Na3SrMg2Bi2P15 (Amm2), (100) surface, from the bulk band edges by ML-r²SCAN+rVV10 => ionization potential 4.34 eV